Machine-learning estimates for known or invented materials (not calculations):

Within ML-r2SCAN with HSE06 band edges, F_{O} in monoclinic ZrO2 [P21/c] (remark: further charges may be stable) is found to have a donor level (+1/0) above Ev of 4.94 eV. A (001)-oriented surface of tetragonal TlLa2Mg16 [P-4m2] was studied in ML-r2SCAN, where its specific surface energy equals 0.82 J/m2. the ZnTe0.9375S0.0625/InSb0.125As0.875 heterojunction on In0.875Al0.125As(001) was studied in ML-HSE06 + SOC (remark: this method failed a lab check), where its conduction band offset ΔEc (positive if lower in ZnS0.0625Te0.9375) equals -1.48 eV. Within ML-r2SCAN, Ta4AlSi3 [P63/mmc] is found to have an average linear thermal expansivity at room temperature of 6.8 ppm/K. A (001)-oriented surface of monoclinic Ba3Sr2Zn9In6Au20 [C2/m] was studied in ML-r2SCAN, where its specific surface energy equals 0.66 J/m2. Within ML-r2SCAN+rVV10, rhombohedral Rb4PuSc3S8 [R-3m] is found to have a formation energy per atom of -2.00 eV per atom. the InP0.6875As0.3125/Ga0.125Al0.875Sb heterojunction on InP(001) was studied in ML-HSE06 + SOC (remark: this method failed a lab check), where its conduction band offset ΔEc (positive if lower in InAs0.3125P0.6875) equals 0.72 eV. Within ML-r2SCAN+rVV10, a neutral Se vacancy in Ba2TeSe [Fd-3m] (Se-rich) is found to have a formation energy of 5.08 eV. monoclinic Sr7ZnCo5NiO18 [P21/m] was studied in ML-r2SCAN+U, where its valence-band hole effective mass equals 4.1 m0. Within ML-PBEsol + SOC, hexagonal CaCuBi [P63/mmc] is found to have a resistivity ρ at 300 K of 48 μΩ-cm. orthorhombic ZrTa2NbB4 [Pmm2] was studied in ML-r2SCAN, where its bulk modulus B equals 258 GPa. Within ML-r2SCAN, hexagonal Sc6WGe2 [P-62m] is found to have a free-carrier plasma frequency of 1.59 eV. Within ML-r2SCAN, monoclinic Nb8InB4 [C2/m] is found to have a resistivity ρ at 300 K of 50 μΩ-cm. Rh(001) bonded to In2O3(01−12) (corundum type) was studied in ML-r2SCAN+rVV10 with HSE06 band edges, where its electron injection barrier equals 0.03 eV. A neutral S vacancy in Na2W3S4 [C2221] (S-rich) was studied in ML-r2SCAN, where its formation energy equals 3.57 eV. Se and Ge on each other's sites in GeSe [Pnma] (charge: 0) was studied in ML-r2SCAN+rVV10, where its total energy change on exchanging the positions of two nearby atoms equals 2.98 eV.